* orthorhombic N6 Th3 W1 (Cmc2_1): ML-HSE estimated bandgap 3.19 eV